PrN (100)/Ag3AsS3 (11-20) heterointerface | ML-r2SCAN+rVV10 with HSE06 band edges (remark: 4f levels left out) | VBO (PrN relative to Ag3AsS3) 0.0 eV
Fddd RuGa2(010) on R-3m TlBiS2(0001) | ML-r2SCAN+rVV10 with HSE06 band edges | VBO (RuGa2 relative to TlBiS2) 0.8 eV
GeSb2Te4 (0001)/Si (100) heterointerface, coincidence cell 3 | ML-r2SCAN+rVV10 with HSE06 band edges | VBO (GeSb2Te4 relative to Si) 0.5 eV
AgBr (111)/BaSe (100) heterointerface | ML-r2SCAN+rVV10 with HSE06 band edges | VBO (AgBr relative to BaSe) -0.1 eV
P4/nmm LaOBr(001) on P-3m1 La2O2S(01-11) | ML-r2SCAN+rVV10 with HSE06 band edges | VBO (LaOBr relative to La2O2S) -1.9 eV
KAgO (110)/WSe2 (0001) heterointerface, coincidence cell 2 | ML-r2SCAN+rVV10 with HSE06 band edges | VBO (KAgO relative to WSe2) 0.2 eV
P41212 TeO2(101) on P4/mbm KAlF4(001) | ML-r2SCAN+rVV10 with HSE06 band edges | VBO (TeO2 relative to KAlF4) 1.4 eV
R-3m RbTbS2(0001) on P4mm BaTiO3(100) | ML-r2SCAN+rVV10 with HSE06 band edges (remark: 4f levels left out) | VBO (RbTbS2 relative to BaTiO3) 2.9 eV